Q: What does ML-r2SCAN+rVV10 give for the Cr3Te4 bilayer (remark: this method failed a lab check)?
A: The W_sep is 0.39 J m⁻².

Task: estimate the ML-r2SCAN+rVV10 result for the Zr2PTe2 bilayer (remark: this method failed a lab check).
Answer: W_sep 0.36 J m⁻²

Q: What does ML-r2SCAN+rVV10 give for the MnI2 bilayer (remark: this method failed a lab check)?
A: The W_sep is 0.20 J m⁻².

Q: What does ML-r2SCAN+rVV10 give for the Ta2Te bilayer (remark: this method failed a lab check)?
A: The W_sep is 0.52 J m⁻².

Q: What does ML-r2SCAN+rVV10 give for bilayer PI3 (group 151) (remark: this method failed a lab check)?
A: The W_sep is 0.20 J m⁻².

Task: estimate the ML-r2SCAN+rVV10 result for bilayer Al2Ge2O5(OH)4 (remark: this method failed a lab check).
Answer: W_sep 0.40 J m⁻²

Task: estimate the ML-r2SCAN+rVV10 result for two-layer WSe2 (bulk space group 160) (remark: this method failed a lab check).
Answer: W_sep 0.35 J m⁻²

Task: estimate the ML-r2SCAN+rVV10 result for the Zr5P2Te4 bilayer (remark: this method failed a lab check).
Answer: W_sep 0.38 J m⁻²

Task: estimate the ML-r2SCAN+rVV10 result for the (GeO)2TeO4 bilayer (remark: this method failed a lab check).
Answer: W_sep 0.45 J m⁻²

Q: What does ML-r2SCAN+rVV10 give for the V3Br8 bilayer (remark: this method failed a lab check)?
A: The W_sep is 0.22 J m⁻².

Task: estimate the ML-r2SCAN+rVV10 result for the AgSe2Br bilayer (remark: this method failed a lab check).
Answer: W_sep 0.29 J m⁻²

Task: estimate the ML-r2SCAN+rVV10 result for the BaSnF4 bilayer (remark: this method failed a lab check).
Answer: W_sep 0.32 J m⁻²

Task: estimate the ML-r2SCAN+rVV10 result for the Ta2Pd3Te5 bilayer (remark: this method failed a lab check).
Answer: W_sep 0.35 J m⁻²

Q: What does ML-r2SCAN+rVV10 give for bilayer NiAs2O6 (remark: this method failed a lab check)?
A: The W_sep is 0.42 J m⁻².

Q: What does ML-r2SCAN+rVV10 give for the MnAs2Cl4 bilayer (remark: this method failed a lab check)?
A: The W_sep is 0.21 J m⁻².

Task: estimate the ML-r2SCAN+rVV10 result for bilayer Pb3As2Te6 (remark: this method failed a lab check).
Answer: W_sep 0.35 J m⁻²